Neural-network predictions for real and hypothetical materials (not first-principles results):

amorphous germanium-tellurium-selenium (30 at.% Ge, 44 at.% Te and 26 at.% Se) | ML-r2SCAN with HSE06's shift (remark: a learned potential made the glass; this method failed a lab check) | estimated Tauc gap 0.79 eV
amorphous Al$_{23.8}$Mg$_{11}$Ta$_{9.3}$O$_{28}$N$_{28}$ | ML-r2SCAN with HSE06's shift (remark: a learned potential made the glass; this method failed a lab check) | estimated Tauc gap 3.79 eV
amorphous germanium-tellurium-selenium (50 at.% Ge, 29 at.% Te and 21 at.% Se) | ML-r2SCAN with HSE06's shift (remark: a learned potential made the glass; this method failed a lab check) | estimated Tauc gap 0.49 eV
amorphous Ti$_{20.4}$Hf$_{9.5}$Al$_{4.1}$O$_{66}$ | ML-r2SCAN with HSE06's shift (remark: a learned potential made the glass; this method failed a lab check) | estimated Tauc gap 4.15 eV
amorphous zirconium-tellurium-selenium-sulfur (9 at.% Zr, 12 at.% Te, 75 at.% Se and 4 at.% S) | ML-r2SCAN with HSE06's shift (remark: a learned potential made the glass; this method failed a lab check) | estimated Tauc gap 1.22 eV
amorphous Al$_{29.3}$La$_{8.3}$Si$_{2}$O$_{60.4}$ | ML-r2SCAN with HSE06's shift (remark: a learned potential made the glass; this method failed a lab check) | estimated Tauc gap 6.26 eV
amorphous Al$_{38.4}$Ba$_{2}$O$_{59.6}$ | ML-r2SCAN with HSE06's shift (remark: a learned potential made the glass; this method failed a lab check) | estimated Tauc gap 5.62 eV
amorphous Sb25Ge19Te56 | ML-r2SCAN with HSE06's shift (remark: a learned potential made the glass; this method failed a lab check) | estimated Tauc gap 0.56 eV
amorphous Si$_{18.5}$K$_{12.6}$B$_{7.2}$Sr$_{3.8}$O$_{57.9}$ | ML-r2SCAN with HSE06's shift (remark: a learned potential made the glass; this method failed a lab check) | estimated Tauc gap 6.06 eV
amorphous Zr97Ni3 oxynitride with 59% N | ML-r2SCAN with HSE06's shift (remark: a learned potential made the glass; this method failed a lab check) | estimated Tauc gap 2.82 eV
amorphous Ta51Ba35B14 oxynitride with 60% N | ML-r2SCAN with HSE06's shift (remark: a learned potential made the glass; this method failed a lab check) | estimated Tauc gap 3.19 eV
amorphous Ga61Hf21Nb10Zn8 oxide | ML-r2SCAN with HSE06's shift (remark: a learned potential made the glass; this method failed a lab check) | estimated Tauc gap 4.29 eV
amorphous Ga$_{21.8}$Zr$_{10}$Si$_{5.2}$O$_{63}$ | ML-r2SCAN with HSE06's shift (remark: a learned potential made the glass; this method failed a lab check) | estimated Tauc gap 4.77 eV
amorphous Hf$_{26}$Y$_{4.4}$Al$_{1.7}$W$_{1.7}$O$_{66.2}$ | ML-r2SCAN with HSE06's shift (remark: a learned potential made the glass; this method failed a lab check) | estimated Tauc gap 4.60 eV
amorphous Hf$_{25.4}$La$_{9.2}$Si$_{2.2}$O$_{51.1}$N$_{12}$ | ML-r2SCAN with HSE06's shift (remark: a learned potential made the glass; this method failed a lab check) | estimated Tauc gap 4.01 eV
amorphous Si$_{29.3}$La$_{13.8}$O$_{12.5}$N$_{44.4}$ | ML-r2SCAN with HSE06's shift (remark: a learned potential made the glass; this method failed a lab check) | estimated Tauc gap 3.91 eV
amorphous Si80B13Al7 oxide | ML-r2SCAN with HSE06's shift (remark: a learned potential made the glass; this method failed a lab check) | estimated Tauc gap 7.81 eV
amorphous silver-arsenic-selenium (30 at.% Ag, 18 at.% As and 52 at.% Se) | ML-r2SCAN with HSE06's shift (remark: a learned potential made the glass; this method failed a lab check) | estimated Tauc gap 0.97 eV
amorphous Mo98W2 oxide | ML-r2SCAN with HSE06's shift (remark: a learned potential made the glass; this method failed a lab check) | estimated Tauc gap 3.87 eV
amorphous La64Al19Ge17 oxynitride with 49% N | ML-r2SCAN with HSE06's shift (remark: a learned potential made the glass; this method failed a lab check) | estimated Tauc gap 3.12 eV
amorphous Sb36Ge20Se44 | ML-r2SCAN with HSE06's shift (remark: a learned potential made the glass; this method failed a lab check) | estimated Tauc gap 0.69 eV
amorphous Si$_{13.9}$In$_{9.2}$Sn$_{8.1}$Zn$_{5.5}$O$_{63.3}$ | ML-r2SCAN with HSE06's shift (remark: a learned potential made the glass; this method failed a lab check) | estimated Tauc gap 3.28 eV
amorphous Hf$_{17.2}$La$_{10.2}$Ti$_{7.7}$O$_{65}$ | ML-r2SCAN with HSE06's shift (remark: a learned potential made the glass; this method failed a lab check) | estimated Tauc gap 4.52 eV
amorphous B$_{25.1}$Y$_{10.6}$Hf$_{3.5}$O$_{60.7}$ | ML-r2SCAN with HSE06's shift (remark: a learned potential made the glass; this method failed a lab check) | estimated Tauc gap 6.43 eV